ML estimates for known or invented materials

With ML-r2SCAN+rVV10, we obtain for amorphous Sb19Te37Se44 (remark: a learned potential made the glass) an E-modulus of 18.8 GPa.